Machine-learning estimates, not calculations

Formula  Space group  System  Method  Remark  Result
α-alumina  R-3c  vacancy–Sc defect pair (VO–ScAl)  ML-predicted HSE06  shallow levels aren't counted  transition level above valence band (0/-1) 6.89 eV
baddeleyite-type hafnium oxide  -  N–Se defect pair (N_i–Se_O)  surrogate HSE06  shallow levels aren't counted  transition level above valence band (+1/-1) 2.78 eV
aluminum nitride (AlN)  -  Sc–Mn defect pair (ScAl–MnAl)  ML-predicted HSE06  shallow levels aren't counted  transition level above valence band (+2/+1) 0.65 eV
ordered Hf0.5Zr0.5O2  Pc  K–F defect pair (K_i–F_i), an ordered alloy  ML-predicted HSE06  shallow levels aren't counted  transition level above valence band (0/-2) 5.42 eV
4H-silicon carbide  P63mc  F–B defect pair (FSi–BSi)  ML-predicted HSE06  shallow levels aren't counted  transition level above valence band (-1/-2) 2.64 eV
α-quartz silica  -  Y–Sr defect pair (YSi–SrSi)  estimated HSE06  shallow levels aren't counted  transition level above valence band (-1/-2) 3.82 eV